Au2SiSe3 in P1 by ML-r2SCAN+D4 => static dielectric constant 9.5